A fitted model's guesses for materials that may not exist

- cubic Co$_{3}$Zn(111) surface (space group Pm-3m): ML-DFT (r2SCAN) WF 4.88 eV
- amorphous 29.8Nb$_{2}$O$_{5}$-20.2Ta$_{2}$O$_{5}$-38.7SnO$_{2}$-11.3Sc$_{2}$O$_{3}$ (mol%): ML-r2SCAN+rVV10 (remark: a learned potential made the glass) modulus of elasticity 95 GPa
- orthorhombic BAlO$_{3}$ (space group Pna2$_{1}$), boron self-interstitial ($\mathrm{B_{i}}$), in the growth that favours it most: ML-r2SCAN with HSE06 band edges (remark: further charges may be stable) E$_{form}$ (E$_{F}$ at midgap) 4.76 eV
- tetragonal CaTaTi$_{2}$(001) surface (space group P4$_{2}$/mmc): ML-DFT (r2SCAN) surface formation energy 0.86 J/m2
- PtGa$_{2}$/ZnO(000-1) interface: ML-DFT (r2SCAN) interface energy E$_{int}$ 0.98 J/m2
- rhombohedral MoZnF$_{6}$ (space group R-3): ML-r2SCAN+U G-modulus 21.5 GPa
- amorphous 84.4ZnO-12.1Ga$_{2}$O$_{3}$-3.5In$_{2}$O$_{3}$ (mol%): ML-r2SCAN+rVV10 (remark: a learned potential made the glass) modulus of elasticity 93 GPa
- orthorhombic SnPrAgO$_{4}$ (space group Pmc2$_{1}$): ML-DFT (r2SCAN) κ$_{L}$ (avg., isotopically pure, 300 K, r2SCAN-BTE) 2.63 W m-1 K-1
- tetragonal Cu$_{4}$SrO$_{4}$(110) surface (space group I4/m): ML-DFT (r2SCAN) WF 2.71 eV
- trigonal Ta$_{5}$Ti$_{6}$H$_{3}$C$_{8}$ (space group P-3m1): ML-DFT (r2SCAN) G-modulus 152 GPa
- MnScFe2O8 (space group I-4m2), Mn migration by the vacancy mechanism, charge: 1, path: the easiest: ML-r2SCAN on a learned potential's paths activation barrier for hopping 2.15 eV
- orthorhombic Ta$_{7}$Cu$_{6}$LuO$_{22}$ (space group Fmm2): ML-hybrid DFT (HSE06) estimated bandgap energy 2.65 eV
- monoclinic Ni$_{2}$SiO$_{5}$ (space group C2/m): ML-r2SCAN and HSE06 static dielectric constant κ 8.2
- LaNi$_{3}$/Ga$_{2}$AsP(001) interface: ML-r2SCAN with HSE06 band edges (remark: this method failed a lab check) electron injection barrier 0.79 eV
- Au$_{2}$O$_{3}$(010) [Fdd2]/Si$_{2}$CN$_{4}$(100) [Aea2] interface: ML-r2SCAN+rVV10 with HSE06 band edges barrier height for holes going from the film to the substrate 0.05 eV
- P-3m1 SrMg2Bi2(0001) on Pm-3m SrTiO3(100), fit 2: ML-r2SCAN+rVV10 with HSE06 band edges barrier height for holes going from the film to the substrate 3.72 eV
- tetragonal YbOF (space group P4/nmm), at 300 K: ML-r2SCAN+rVV10 isotopically pure lattice thermal conductivity 7.8 W m-1 K-1
- Li4CaF6 (space group P4/mmm), F migration by the vacancy mechanism, charge: -1, path: the easiest: ML-HSE06 on a learned potential's paths activation barrier for hopping 0.31 eV
- GdNbGeO5 (space group Pbam): ML-r2SCAN+U G-modulus 56 GPa
- monoclinic SrMg$_{2}$NbSi$_{3}$Pd$_{10}$ (space group C2/m): ML-DFT (r2SCAN) estimated bandgap energy 0.00 eV
- amorphous Ge25Se39As36: ML-DFT (r2SCAN) (remark: a learned potential made the glass) static k value 12.3
- BaHf$_{0.75}$Ge$_{0.25}$O$_{3}$/KTa$_{0.25}$Nb$_{0.75}$O$_{3}$ on a (001) K$_{0.5}$Ag$_{0.5}$TaO$_{3}$ substrate: an ML model of a dielectric-dependent hybrid + SOC (remark: this method failed a lab check) barrier height for holes going from the first layer to the second layer -0.16 eV
- tetragonal Pd$_{2}$CeAs$_{2}$(001) surface (space group I4/mmm): ML-DFT (r2SCAN) WF 2.68 eV
- NiGa/6H-SiC(000-1) interface: ML-r2SCAN with HSE06 band edges (remark: this method failed a lab check) electron injection barrier 1.41 eV